Surrogate-model predictions

Compound	Symmetry	Case	Method	Remark	Result
cubic diamond (carbon)	-	defect pair of vanadium in an interstitial position and a substitutional S atom	ML-estimated HSE06	shallow levels aren't counted	Ec − ε(0/+) 1.87 eV
monoclinic HfO₂	-	complex formed by an Y dopant on a Hf site and a vanadium interstitial defect	ML-predicted HSE	shallow levels aren't counted	transition level below conduction band (+1/0) 2.18 eV
hexagonal La2O3	-	Ca on La's site next to In on La's site	surrogate HSE06	shallow levels aren't counted	-1/-3 transition level relative to the CBM (downward) 0.55 eV
4H-SiC	P63mc	Sn-on-C substitution next to P on the C sublattice	estimated HSE06	shallow levels aren't counted	+2/+1 level below the conduction band minimum 2.69 eV
SiGe, ordered as zinc blende (the real alloy is random)	-	Sb_Si-Cu_i complex	estimated HSE06	shallow levels aren't counted	charge transition level (+2/0) below the conduction band minimum 0.48 eV
bulk 2H-WSe2	-	Sc on W's site next to Sc on W's site	ML-predicted HSE06	shallow levels aren't counted	transition level below conduction band (-2/-3) 0.17 eV
sphalerite ZnSe	-	Ti on Zn's site next to W on Zn's site	ML-estimated HSE06	shallow levels aren't counted	transition level below conduction band (+1/0) 0.79 eV
α-Al2O3	-	nearest-neighbor pair of a S_O substitution and a nitrogen atom occupying an oxygen site	surrogate HSE06	shallow levels aren't counted	charge transition level (0/-1) below the conduction band minimum 4.78 eV
CaF2	Fm-3m	B on Ca's site next to Te on F's site	ML-predicted HSE06	shallow levels aren't counted	distance of the +2/+1 level below the conduction band 6.11 eV
diamond cubic Si	Fd-3m	substitutional Ti on the Si site and Mn at an interstitial site on neighbouring sites	surrogate HSE06	shallow levels aren't counted	CBM-referenced depth of ε(+1/0) 0.11 eV
alpha-quartz SiO2	P3221	Al_Si-O_i pair	ML-estimated HSE06	shallow levels aren't counted	-1/-3 transition level relative to the CBM (downward) 2.59 eV
2H-MoS2	P63/mmc	Si_Mo substitutional defect adjacent to Sb at a site normally held by Mo	ML-HSE06	shallow levels aren't counted	transition level below conduction band (-1/-2) 0.67 eV
zinc-blende GaAs	-	gallium replacing an arsenic atom next to yttrium at a gallium site	surrogate HSE06	shallow levels aren't counted	E_C − ε(0/-1) 0.74 eV
monoclinic Ga2O3	-	first-neighbour pair formed by substitutional Br on the O site and interstitial N	ML-estimated HSE06	shallow levels aren't counted	+3/+2 level below the conduction band minimum 3.39 eV
bulk hexagonal BN	-	complex of C in place of one N atom and a Mn atom at an interstitial site	surrogate HSE06	shallow levels aren't counted	distance of the +2/+1 level below the conduction band 5.02 eV
bixbyite In2O3	-	Ca on the In sublattice paired with a single Mo atom replacing In at nearest-neighbour distance	surrogate HSE06	shallow levels aren't counted	+2/+1 thermodynamic level below the CBM 0.58 eV
monoclinic ZrO2	-	C-on-O substitution and Li occupying one Zr site on neighbouring sites	ML-HSE06	shallow levels aren't counted	-3/-5 transition level relative to the CBM (downward) 1.17 eV
beta-Si3N4	-	first-neighbour pair formed by the Sn-on-Si substitution and the Be-on-Si substitution	surrogate HSE06	shallow levels aren't counted	charge transition level (-1/-2) below the conduction band minimum 4.21 eV
orthorhombic Si2N2O	-	nearest-neighbour configuration of N on the O sublattice and Fe occupying one Si site	ML-estimated HSE06	shallow levels aren't counted	-2/-3 transition level relative to the CBM (downward) 1.37 eV
rutile GeO2	-	C on O's site next to Fe on Ge's site	estimated HSE06	shallow levels aren't counted	energy of the +6/+5 transition below the conduction band bottom 3.73 eV